K3NbAl3PO10 (P-421c) by ML-r2SCAN shifted to the HSE06 gap => refractive index at 589 nm 1.66
Rb4PbSb2S8 (C2221) by ML-r2SCAN+rVV10 shifted to the HSE06 gap => refractive index at 589 nm 2.40
TaAlMnO5 (No. 15) by ML-r2SCAN shifted to the HSE06 gap => refractive index at 589 nm 2.00
BiCa2K2Sb (No. 99) by ML-r2SCAN+rVV10 shifted to the HSE06 gap => refractive index at 589 nm 3.19